Machine-learning estimates, not calculations

Formula, Functional, Remark, Ideal work of separation [J/m^2]
Ni(111) deposited on rock salt-structured NbN(110), ML-r2SCAN+rVV10, "this method has passed no lab check, and failed one on pairs that react", 3.62
orthorhombic BaPbO3(121) covered by tetragonal Mo3B2(201), ML-r2SCAN+rVV10, this method failed a lab check: work of separation, 3.68
wurtzite-derived Zn2PN3(100) covered by L12 ScRh3(111), ML-r2SCAN+rVV10, this method failed a lab check: work of separation, 2.18
P4/mmm MnPt(110) on Pnma Ni2Si(001), ML-r2SCAN+rVV10, -, 3.75
orthorhombic CaTiO3(001) covered by monoclinic Lu2WO6(101), ML-r2SCAN+rVV10, -, 1.81
hexagonal ZnO(11-20) covered by orthorhombic Cu3Ge(001), ML-r2SCAN+rVV10, this method failed a lab check: work of separation, 1.17
trigonal BaMg2Sb2(0001) covered by cubic YIr2(111), ML-r2SCAN+rVV10, this method failed a lab check: work of separation, 2.48
hexagonal Ru(0001) covered by B2 HoMg(100), ML-r2SCAN+rVV10, -, 3.62